Within ML-r2SCAN, BiSnSiPS6 (R3) is found to have a hole mass of 1.7 m_e.